Read every value below as a machine-learned estimate of what the stated method would give, not as a calculation or measurement. Some random noise has been added.

In this work, the pairing energy (positive = bound) for neutral defects for vanadium in an interstitial position neighboring nitrogen in an interstitial position in C (Fd-3m) at the ML-predicted HSE06 level is 5.8 eV.
The bulk-to-interface transfer energy (dopant energy at the best interface site minus that in the semiconductor) that ML-predicted r2SCAN assigns to the HfGa$_3$ (relaxed from COD 1522705)/Si(110) interface with the Ag interstitial (remark: an idealized interface) is -2.1 eV.
For reference, the ML-predicted HSE06 total neutral-cluster binding energy for a vacant site bordered by one Mg and two Se in substitutional positions in diamond cubic elemental silicon (Fd-3m) is 7.4 eV.
With exchange and correlation described by ML-predicted r2SCAN, the interfacial segregation energy (energy at the preferred interface site, taking the semiconductor interior as zero) for one Nb atom in an interstitial position at the junction of PdGa$_5$ and Si(001) (remark: an idealized interface) is -1.8 eV.
For reference, the ML-predicted HSE06 binding energy (positive if they attract) (between neutral defects) for Na on Si's site next to interstitial Fe in ZrSiO4 (I41/amd) is about 7.4 eV.
With ML-predicted r2SCAN, the segregation energy per atom (most stable interface position minus a position inside the semiconductor) for an interface between La and Ge(111) containing the Ni interstitial (remark: an idealized interface) is about -2.97 eV.
The ML-predicted r2SCAN prediction for the segregation energy (minimum dopant energy over interface sites minus its energy within the semiconductor) of the Pd$_5$In$_3$/Si(111) interface with In on a host lattice site (remark: an idealized interface) is -1.8 eV.
The entry for Zn on the Ge sublattice sitting between the Co film and the Ge(110) surface (remark: an idealized interface) records the ML-predicted r2SCAN segregation energy per atom (most stable interface position minus a position inside the semiconductor) as -1.3 eV.
Note that the ML-predicted HSE06 binding energy of the added interstitial for an extra Ta atom between lattice sites trapped by the As4V cluster in diamond cubic Si (remark: all defects neutral) is 1.40 eV.
According to ML-predicted HSE06, the pairing energy for neutral defects (positive = bound) for the Nbᵢ-Mnᵢ complex in zinc-blende ZnSe equals 2.7 eV.
Our ML-predicted r2SCAN estimate of the segregation energy (final minus initial energy as the dopant leaves the semiconductor interior for the best interface site) for a single O interstitial where Gd$_3$Si$_5$ meets Si(110) (remark: an idealized interface) is -1.68 eV.
For HfGa$_2$ on Ge(001) with interstitial Cl at the interface (remark: an idealized interface), the ML-predicted r2SCAN bulk-to-interface segregation energy is about -2.96 eV.
